Machine-learning estimates, not calculations

[ML-estimated r2SCAN+rVV10] Pbam Pb3O4(100) on Cmc21 Si2N2O(110): work per unit area to separate the interface into two free surfaces = 1.65 J/m^2
[ML-estimated r2SCAN+rVV10] cubic ErMg (110)/hexagonal ScB2 (10-11) interface: work per unit area to separate the interface into two free surfaces = 2.66 J/m^2
[ML-estimated r2SCAN+rVV10] cubic HoTl (111)/hexagonal Hf2S (0001) interface: work per unit area to separate the interface into two free surfaces = 2.75 J/m^2
[ML-estimated r2SCAN+rVV10] hexagonal Hf (0001)/cubic BP (110) interface (remark: this method failed a lab check: work of separation): work per unit area to separate the interface into two free surfaces = 3.63 J/m^2
[ML-estimated r2SCAN+rVV10] Fm-3m Rh(111) on R-3m B13C2(0001): work per unit area to separate the interface into two free surfaces = 4.65 J/m^2
[ML-estimated r2SCAN+rVV10] cubic TiW (111) [bcc (111)]/tetragonal TaRu (101) interface: work per unit area to separate the interface into two free surfaces = 4.35 J/m^2
[ML-estimated r2SCAN+rVV10] TiAl (101)–TiO2-terminated SrTiO3 (001) interface (remark: this method failed a lab check: a work of adhesion's change between two substrates): reversible work per unit area to separate the interface into two free surfaces = 2.16 J/m^2
[ML-estimated r2SCAN+rVV10] Pnma ZrPtGe(001) on Pm-3m KZnF3(110) (remark: this method failed a lab check: work of separation): work per unit area to separate the interface into two free surfaces = 1.1 J/m^2
[ML-estimated r2SCAN+rVV10] cubic BaSnO3 (110)/monoclinic XeF4 (10-2) interface: work per unit area to separate the interface into two free surfaces = 2.35 J/m^2
[ML-estimated r2SCAN+rVV10] tetragonal NbP (001)/orthorhombic RuB2 (001) interface: work per unit area to separate the interface into two free surfaces = 4.17 J/m^2
[ML-estimated r2SCAN+rVV10] hexagonal SrPd5 (11-21)/tetragonal PdHg (101) interface: work per unit area to separate the interface into two free surfaces = 2.32 J/m^2
[ML-estimated r2SCAN+rVV10] hexagonal Zn (0001)/tetragonal TlInSe2 (100) interface (remark: this method failed a lab check: work of separation): work per unit area to separate the interface into two free surfaces = 0.36 J/m^2